crystal	space group	method	strongest infrared line's intensity [km/mol]
bismuth metaphosphate (BiP3O9)	P21/c, #14	ML-r2SCAN meta-GGA	1842
ScTa3(PO4)6	R3, #146	ML-r2SCAN meta-GGA	11175
KCd(CO3)F	P-6c2, #188	ML-r2SCAN meta-GGA	2547
Sr4Zn3Hg6Bi4Te19	Cmcm	ML-r2SCAN meta-GGA	853
KDy(BO3)2	C2/c	ML-r2SCAN meta-GGA	2650
FrYMo2O8	P2/c, #13	ML-r2SCAN meta-GGA	2310
TmNaTe2	P-421m, #113	ML-r²SCAN+rVV10 and r²SCAN	272
Cs3Sr3Sb2P	Ama2, #40	ML-r²SCAN+rVV10 and r²SCAN	472
SrCd2SnSe4	P2/m	ML-r²SCAN+rVV10 and r²SCAN	642
KFeAs	P4/nmm	ML-r²SCAN and PBEsol+U	161
CaIn2As2	I-4m2, #119	ML-r2SCAN meta-GGA	762
La6IrO12	R-3, #148	ML-r²SCAN and HSE06	5314